Learned estimates of DFT results for real and hypothetical materials:

Within ML-r2SCAN+rVV10, amorphous Al43W23Si19B15 oxide (remark: a learned potential made the glass) is found to have a Young's modulus (Y) of 61 GPa.
Within ML-r2SCAN+rVV10, a-In-Si-B-O (cation ratio In:Si:B = 71:26:3) (remark: a learned potential made the glass) is found to have a Young's modulus (Y) of 94 GPa.
amorphous Ge75Zr25 oxide was studied in ML-r2SCAN+rVV10 (remark: a learned potential made the glass), where its Young's modulus (Y) equals 63 GPa.
amorphous indium-germanium-tellurium-sulfur (16 at.% In, 40 at.% Ge, 15 at.% Te and 29 at.% S) was studied in ML-r2SCAN+rVV10 (remark: a learned potential made the glass), where its Young's modulus (Y) equals 39.5 GPa.